Calculated results with some random noise added

We ran approximate HSE06 on the $\mathrm{Ti_{Hf}}$–$\mathrm{V_{O}}$ center in polar orthorhombic hafnia (No. 29) and found that its (+/2+) thermodynamic transition level above the valence band edge is 3.19 eV.

We ran approximate HSE06 on $\mathrm{C_{O}}$ in α-aluminum oxide and found that its (-/0) thermodynamic transition level above the valence band edge is 3.34 eV.

We ran approximate HSE06 on Hf on Al's site next to Ti on Al's site in wurtzite AlN (P63mc) and found that its (0/+) thermodynamic transition level below the conduction band edge is 1.11 eV.

When the $\mathrm{N_{O}}$–$\mathrm{Zr_{Sc}}$ center in cubic scandia is calculated with approximate HSE06, the binding energy E$_b$ for $\mathrm{N_{O}}$ (q = -1) + $\mathrm{Zr_{Sc}}$ (q = +1) → ($\mathrm{N_{O}}$-$\mathrm{Zr_{Sc}}$) (q = 0) (isolated defects minus complex) is -0.01 eV.

We ran approximate r2SCAN on diffusion of the $\mathrm{Mn_{Au}}$-$\mathrm{V_{Au}}$ complex in Au (gold) (No. 225) (fcc) and found that its migration barrier for 3D diffusion is 0.77 eV.

When the $\mathrm{As_{Si}}$–$\mathrm{V_{C}}$ center in 4H-silicon carbide is calculated with approximate HSE06, the binding energy E$_b$ for Fermi level at the conduction band minimum (isolated defects minus complex) is 2.74 eV.

We ran approximate HSE06 on $\mathrm{V_{O}}$ in MgO (magnesium oxide) (No. 225) and found that its (0/+) thermodynamic transition level above the valence band edge is 3.81 eV.

We ran approximate r2SCAN on diffusion of the $\mathrm{Cl_{O}}$-$\mathrm{V_{O}}$ complex in GeO$_2$ (germania) (No. 152) (α-quartz, q = +3) (remark: The guest and the vacancy have formal charges of one sign, so they may repel, and be kept together only by the definition) and found that its ΔE$_m$ ([0 0 1] direction) is 2.43 eV.